Neural-network predictions for materials that may not exist:

compound  space group  system  functional  remark  result
C13H24N2O  No. 13  sulfur interstitial (S_i)  an ML model of the study of a defect (r²SCAN, against HSE06's band edges)  further charges may be stable  defect formation energy at mid-gap under the most favorable growth conditions 1.8 eV
Pm-3m VTc(100) on R-3m Sb2Te3(0001)  -  -  ML-r²SCAN+rVV10 with HSE06 band edges  this method failed a lab check  n-type SBH -0.1 eV
Nb2MoIn  No. 123  -  ML-DFT (r2SCAN)  -  shear modulus 70 GPa
Na2CaZrSe4  P42/mcm  -  ML-hybrid DFT (HSE06)  -  estimated bandgap energy 1.4 eV